crystal & method & remark & work of interfacial separation [J/m2] \\
\hline
face-centered cubic Ac (111) on a rhombohedral LiNbO3 (11-20) substrate & ML-r2SCAN+rVV10 & this method failed a lab check & 2.06 \\